Surrogate-model predictions

a Li₃N(11-20)/ZnO(11-20) stack was studied in surrogate r2SCAN+rVV10, where its ideal work of separation equals 1.87 J/m2.
a TbZn(100)/TiC(100) stack was studied in surrogate r2SCAN+rVV10, where its ideal work of separation equals 2.56 J/m2.